At the ML-r2SCAN+rVV10 level, AuF$_7$I$_4$O$_{12}$Sn$_2$ [C2] shows an estimated E$_g$ of 2.48 eV.